A fitted model's guesses for possibly hypothetical materials (not calculations)

compound  method  remark  electron barrier [eV]
HfSn/diamond(111) metal-semiconductor junction  ML-r²SCAN with HSE06 band edges  this method failed a lab check  3.96
Ni3Si/GaN(10-10) metal-semiconductor junction  ML-r²SCAN with HSE06 band edges  this method failed a lab check  1.11
Co2Si/Cd2SeTe(110) metal-semiconductor junction  ML-r²SCAN with HSE06 band edges  this method failed a lab check  -0.21
LuB2/α-Ga2O3(0001) metal-semiconductor junction  ML-r²SCAN with HSE06 band edges  this method failed a lab check  -0.07
Hf5Si3/Si(100) metal-semiconductor junction, with interfacial C  ML-r²SCAN with HSE06 band edges  this method failed a lab check  0.31
Au3In/InP(110) metal-semiconductor junction  ML-r²SCAN with HSE06 band edges  this method failed a lab check  0.52
TiGa3 on ZnS(001)  ML-r²SCAN with HSE06 band edges  this method failed a lab check  1.10
Hf3Rh5 on InAs(110)  ML-r²SCAN with HSE06 band edges  this method failed a lab check  -0.43
Ca2In on AlN(10-10)  ML-r²SCAN with HSE06 band edges  this method failed a lab check  2.60
Ag/6H-SiC(0001) metal-semiconductor junction  ML-r²SCAN with HSE06 band edges  this method failed a lab check  1.28
TiAl/GaN(0001) metal-semiconductor junction  ML-r²SCAN with HSE06 band edges  this method failed a lab check  0.54
CuGa2/InAlP2(001) metal-semiconductor junction  ML-r²SCAN with HSE06 band edges  this method failed a lab check  1.20